A machine-learned model estimated all of the following values to approximate the stated functional; they are not calculations or measurements. Some random noise has been added.

Next is silicon-site phosphorus next to a carbon interstitial in zinc-blende Si₀.₅Ge₀.₅ (F-43m, atomically ordered alloy), where surrogate HSE06 hybrid DFT puts the binding energy of the complex (neutral pair from neutral constituents, positive means attraction) at 0.8 eV.
Our surrogate HSE06 hybrid DFT estimate of the pairing energy (neutral defects, energy released on pairing) for a substitutional As impurity adjacent to a substitutional Pt impurity in Ge is 1.3 eV.
Entry for the defect in α-Ge made by adding an extra vanadium atom between lattice sites to a vacant site bordered by four Se in substitutional positions (remark: all defects neutral): surrogate HSE06 hybrid DFT interstitial trapping energy = about 1.45 eV.
Density functional theory with surrogate HSE06 hybrid DFT puts the pair binding energy (isolated defects minus complex) for neutral pair from neutral constituents for a P_O-Fe_i pair in beta-Ga2O3 at 1.7 eV.
For the TiN(001)/TaN-terminated Ta<sub>2</sub>N(11-21) junction incorporating Cl at a coverage of 1/3 ML (remark: not checked against measurements), the work of separation after relaxation expected from surrogate r2SCAN meta-GGA is 0.3 J/m2.
Entry for the Cu(111)/NiGe(011) interface after the addition of B at 11.2 atoms per nm² (remark: not checked against measurements): surrogate r2SCAN meta-GGA work of separation = about 2.1 J/m2.
